Ga<sub>8</sub>PdLa<sub>2</sub> in P4/mmm was studied in ML-r2SCAN meta-GGA, where its solar-weighted absorptance of an optically thick sample equals 31 %.
Within ML-r2SCAN meta-GGA, RuCu in Pm-3m is found to have an elastic modulus c<sub>11</sub> of 291 GPa.
Within ML-r2SCAN+U and HSE06, SnMnZnF<sub>6</sub> in P312 is found to have a highest longitudinal piezoelectric constant e of 0.6 C m⁻².
Ta<sub>3</sub>LaN<sub>6</sub> in P2<sub>1</sub>/m was studied in ML-HSEsol, where its total magnetic moment per atom equals 0.00 μB per atom.
Ca<sub>2</sub>GeS<sub>4</sub> in Fddd (at a temperature of 300 K) was studied in ML-r2SCAN+rVV10, where its median MFP of heat-carrying phonons equals 28 nm.
Within ML-r2SCAN meta-GGA, Fe<sub>5</sub>Sc<sub>2</sub>B<sub>2</sub>Sb in P4/mbm is found to have an ε″(633 nm) of 19.
Al<sub>3</sub>In<sub>3</sub>SiBi<sub>2</sub>Sb<sub>2</sub>Se<sub>11</sub> in P2 was studied in ML-HSE06 hybrid DFT, where its estimated band gap including spin-orbit coupling equals 1.3 eV.
P-3m1 PtS2(0001) on I-42m Cu2HgSiTe4(001) was studied in ML-r2SCAN+rVV10 with HSE06 band edges, where its CBM of PtS<sub>2</sub> relative to Cu<sub>2</sub>HgSiTe<sub>4</sub> equals -0.1 eV.
Within ML-r2SCAN+rVV10, AlZr2S4 in Fd-3m is found to have a bulk modulus of elasticity of 94 GPa.
Within ML-r2SCAN+U, Na3CrF6 in P21/c is found to have an estimated smallest direct gap of 4.2 eV.
Be<sub>5</sub>CdI<sub>12</sub> in P1 was studied in ML-r2SCAN meta-GGA, where its total magnetic moment per atom equals 0.00 μB per atom.
TiSc<sub>2</sub>CaN<sub>4</sub> in I4mm was studied in ML-r2SCAN meta-GGA, where its cohesion energy equals 6.1 eV/atom.